Crystal & Space group & Case & Theory & Lattice thermal conductivity [W/(m K)] \\
\hline
arsenopyrite-type RuSSb & - & 300 K & ML-r²SCAN & 20 \\
MnP2Se6 & R3 & at 300 K & ML-r2SCAN+rVV10 & 4 \\
HgO$_4$Pb$_2$Sr & I4mm, #107 & 300 K & ML-r²SCAN & 3.0 \\
B$_5$LiN$_4$O$_2$ & P$\bar{4}$m2, #115 & 300 K & ML-r²SCAN & 58 \\
Sr2NiTeO6 & P21/c & at 300 K & ML-r2SCAN+U & 2.6 \\
FKO$_{10}$V$_4$ & Cmc2$_1$, #36 & 300 K & ML-r²SCAN & 1.5 \\
In$_4$Pt$_{10}$S$_{15}$Tm$_2$ & I2$_1$3, #199 & 300 K & ML-r2SCAN+rVV10 & 1.2 \\
VSi2O7 & P21 & at 300 K & ML-r2SCAN+U & 3.2 \\
LiInSiO4 & Pnma & at 300 K & ML-r²SCAN & 4 \\
calcium pyroselenite & Pbca, #61 & 300 K & ML-r²SCAN & 1.0 \\
caesium triborate & C2/c, #15 & 300 K & ML-r²SCAN & 2.8 \\
C$_2$LaNaO$_6$ & Pmc2$_1$, #26 & 300 K & ML-r²SCAN & 1.8 \\
BCd$_2$Cl$_2$Cu$_3$EuO$_7$ & P$\bar{1}$, #2 & 300 K & ML-r²SCAN & 1.5 \\
MgNi3(CO3)4 & R32 & at 300 K & ML-r2SCAN+U & 7 \\
Al$_2$AsP & I$\bar{4}$2d, #122 & 300 K & ML-r2SCAN+rVV10 & 53 \\
CdCuLaS$_3$ & P2$_1$/m, #11 & 300 K & ML-r²SCAN & 1.5 \\